# A fitted model's guesses

According to ML-r2SCAN+rVV10, Ba4Te3S [Pmma] has a hole mass of 0.79 m_0. At the ML-r2SCAN+U level, Cu2CrCl3F [#71] shows a hole mass of 3.17 m_0.